Estimated by a model fitted to DFT

CuAu(001) (P4/mmm)/TiSi(110) (Pnma) was studied in ML-estimated r²SCAN+rVV10, where its work of separation equals 3.45 J/m².
ThCl4(100) (I41/amd)/Th2N2Te(102) (I4/mmm) was studied in ML-estimated r²SCAN+rVV10, where its work of separation equals 0.3 J/m².